Formula; Space group; System; Theory; Remark; Result
neodymium yttrium scandium oxide (NdYSc2O6); #119; -; ML-DFT-HSE06; 4f levels left out; predicted energy gap 5.27 eV
Nb5RhOs2 intermetallic; #152; (10-11)-oriented surface; ML-DFT-r2SCAN; -; work function Φ 3.93 eV
terbium scandium zinc germanide (Tb6Sc2Zn21Ge6); #115; -; ML-DFT-r2SCAN; -; E_form -0.49 eV/atom
Cd in Pt at 400 K; -; -; ML-DFT-r2SCAN; -; intergranular segregation free energy -0.23 eV
HfRh6Pt intermetallic; #123; -; ML-DFT-r2SCAN; -; G-modulus 128 GPa
titanium arsenide (Ti2As); #70; (1 0 1)-oriented surface; ML-RPBE; -; RPBE E_ad(CH3) -0.16 eV
ordered Cd0.5Zn0.5S; #122; -; ML-HSEsol; -; static k value 8.5
Nd18Mg10Zn5 intermetallic; #121; -; ML-DFT-r2SCAN; -; room-temperature resistivity 259 micro-ohm cm
tin protactinium oxide (Sn4Pa2O9); #165; -; ML-DFT-r2SCAN; -; average lattice thermal conductivity κ_L at room temperature without isotope scattering (Boltzmann transport equation, r2SCAN) 2.72 W/(m·K)
strontium silicide (Sr2Si); #62; sodium substitutional on strontium; ML-r²SCAN with HSE06 band edges; further charges may be stable; transition level ε(-/0) measured from the VBM 0.01 eV
ZrZn2Al5; I4/mmm; -; ML-DFT-r2SCAN; -; Drude plasma energy ħΩ_p 5.51 eV
copper tantalum niobium sulfide (Cu15TaNb4S20); #111; (1 1 0)-oriented surface, from the bulk band edges; ML-DFT-HSE06; -; ionisation energy 5.24 eV
CaPtSn3 intermetallic; #65; (1 3 1)-oriented surface; ML-BEEF-vdW, on RPBE's structures; -; BEEF-vdW fluorine adsorption energy E_ads -1.50 eV
amorphous Ta49Zr44Hf7 oxide; -; -; ML-r²SCAN+rVV10; a learned potential made the glass; mass density ρ_m 7.02 g/cm3
CaScTl8Hg21 intermetallic; #221; -; ML-DFT-r2SCAN; -; orientation-averaged linear expansion coefficient α(300 K) 26.5 ppm/°C
ThN(100) (Fm-3m) on a LaNbO4(110) (C2/c) substrate; -; -; ML-r²SCAN+rVV10 with HSE06 band edges; this method failed a lab check; electron Schottky barrier 0.57 eV
CaYSbO; #129; 300 K; ML-DFT-r2SCAN; -; κ_L (isotopically pure) 3.8 W/(m·K)
YAlO3(001) (orthorhombic perovskite type) with an Ag(001) overlayer; -; -; ML-r²SCAN+rVV10 with HSE06 band edges; -; electron Schottky barrier 3.55 eV
SrNb4S8; P-1; -; ML-r²SCAN+rVV10; -; Drude plasma energy ħΩ_p 2.03 eV
Ca2La2Pd15; P-1; -; ML-DFT-r2SCAN; -; predicted energy gap 0.00 eV
HgSe/Hg0.375Cd0.625S0.3125Te0.6875 heterojunction grown on CdTe(110); -; -; ML-HSE06 + SOC; this method failed a lab check; conduction band lineup (second layer measured from the first layer) 0.81 eV
yttrium selenide (Y5Se7); #12; (3 1 -1)-oriented surface; ML-RPBE; -; adsorption energy of atomic hydrogen at the GGA-RPBE level 0.17 eV
zinc beryllium telluride (ZnBe3Te4); #31; lithium interstitial; an ML model of the study of a defect (r²SCAN, against HSE06's band edges); further charges may be stable; ΔH_f of the defect at E_F = E_VBM + E_g/2 in its most favorable growth limit 1.40 eV
bilayer ThSe3; -; -; ML-r²SCAN+rVV10; this method failed a lab check; W_sep 0.277 J/m2
Na2KPS4; #114; -; ML-DFT-r2SCAN; -; ε_elec from r2SCAN 3.63
U2NaH2F11(0 0 1) surface; #2; from the bulk band edges; ML-DFT-r2SCAN; -; ionisation energy 6.96 eV
KTaO3(110) (cubic perovskite type) with a Re(0001) overlayer; -; -; ML-r²SCAN+rVV10; this method failed a lab check; ideal work of separation 1.28 J/m2
SrZr0.25Hf0.75O3/Sr0.5Ca0.5ZrO3 heterojunction grown on SrTiO3(001); -; -; an ML model of a dielectric-dependent hybrid + SOC; this method failed a lab check; valence band lineup (first layer measured from the second layer) 0.02 eV
lanthanum aluminum telluride (LaAlTe3); #12; (1 0 0)-oriented surface, from the bulk band edges; ML-r²SCAN+rVV10; -; ionisation energy 5.37 eV
Ge3IrO(3 0 1) surface; #62; -; ML-DFT-r2SCAN; -; work function Φ 4.66 eV
calcium iron nickel germanide (Ca4FeNi3Ge4); #70; (0 0 1)-oriented surface; ML-DFT-r2SCAN; -; work function Φ 2.38 eV
La3Mo4O16Cl; P-1; -; ML-DFT-HSE06; -; electronic dielectric constant 3.58